Approximate values from a learned model for known or invented materials.

solid solution of zinc in iridium at a temperature of 750 K / ML-DFT-r2SCAN / GB segregation free energy: -0.31 eV
monolayer SnS on Zn(10-10) / ML-r2SCAN+rVV10 with HSE06 band edges (remark: this method failed a lab check) / φ$_{Bn}$: 0.94 eV